According to ML-DFT (r2SCAN), the (101) surface of La4YSc in Cmmm has a surface energy of 0.82 J/m2.
According to ML-r2SCAN+rVV10, the (131) surface of CsAg3Te2 in C2/m has a surface energy of 0.38 J/m2.